Estimates for ideal, clean interfaces

Crystal; Method; Remark; Result
Ti2GaC(0001)/vanadium(100) stack; ML-predicted r²SCAN+rVV10; -; ideal work of separation (W_sep) 3.95 J/m^2
barium stannate (110)/neodymium oxybromide (001) stack; ML-predicted r²SCAN+rVV10; -; ideal work of separation (W_sep) 0.72 J/m^2
titanium dioxide (101) (P42/mnm)/neodymium gallate (110) stack; ML-predicted r²SCAN+rVV10; -; ideal work of separation (W_sep) 1.89 J/m^2
I-4 Zr3Te(101) on P6/mmm YGa2(10-11); ML-predicted r²SCAN+rVV10; -; ideal work of separation (W_sep) 2.29 J/m^2
tungsten diboride (10-12)/calcium hydride (011) stack; ML-predicted r²SCAN+rVV10; this method failed a lab check: work of separation; ideal work of separation (W_sep) 1.73 J/m^2
sodium sulfide (111)/rhombohedral alumina(01-12) stack; ML-predicted r²SCAN+rVV10; -; ideal work of separation (W_sep) 0.54 J/m^2
rhombohedral barium titanate (11-20)/Ca3AsN(100) stack; ML-predicted r²SCAN+rVV10; -; ideal work of separation (W_sep) 0.95 J/m^2
P-3m1 La2O3(01-11) on F-43m CuCl(100); ML-predicted r²SCAN+rVV10; -; ideal work of separation (W_sep) 0.84 J/m^2
MgPSe3(0001)/boron subarsenide (01-12) stack; ML-predicted r²SCAN+rVV10; -; ideal work of separation (W_sep) 1.13 J/m^2
nickel ditelluride (0001)/Ba2PCl(10-14) stack; ML-predicted r²SCAN+rVV10; this method failed a lab check: work of separation; ideal work of separation (W_sep) 0.71 J/m^2
Y(0001) on MoN(0001) (δ-MoN structure); ML-predicted r²SCAN+rVV10; this method has passed no lab check, and failed one on pairs that react; separation work 4.48 J/m^2
rhodium(100)/magnesium indium sulfide (100) stack; ML-predicted r²SCAN+rVV10; this method failed a lab check: work of separation; ideal work of separation (W_sep) 2.44 J/m^2